formula	space group	system	method	electron effective mass [electron masses]
orthorhombic CaGe4B4CO13	Imma, #74	-	ML-r²SCAN	0.63
triclinic AgNaKPO4	P-1, #2	-	ML-r²SCAN	0.59
monoclinic ZnBeO5V	C2/c, #15	-	ML-r2SCAN+U	3.9
rhombohedral Np3CeNa4S8	R-3m, #166	-	ML-r²SCAN	0.58
triclinic Sn6Tc6SeSI18	P-1, #2	-	ML-r2SCAN+rVV10	3.0
monoclinic Sn2CrSrBa2O9	C2/m, #12	-	ML-r2SCAN+U	3.8
monoclinic PuPb2S4I	C2/m, #12	-	ML-r2SCAN+rVV10	11.9
monoclinic IrGaRaO6	C2, #5	-	ML-r²SCAN	9.6
cubic WScBaKO6	F-43m, #216	-	ML-r²SCAN	0.72
orthorhombic ZnCdPBr	Pna21, #33	carriers: electrons	ML-HSE06 without spin-orbit coupling, over all directions	0.224
C5H5RhN2O4	C2/c	-	ML-r2SCAN+rVV10	3.8
Rb2K3InI6	P4	-	ML-r2SCAN+rVV10	0.71
monoclinic Hg3Ag6Be6Se8S4	P2, #3	-	ML-r²SCAN	0.205
orthorhombic NiTi2Rb9O6F6	Cmm2, #35	-	ML-r2SCAN+U	9.4
triclinic Bi2RbBr7	P-1, #2	-	ML-r2SCAN+rVV10	1.39
rhombohedral ordered BaTe0.5Se0.5	R3m, #160	-	ML-r2SCAN+rVV10	0.47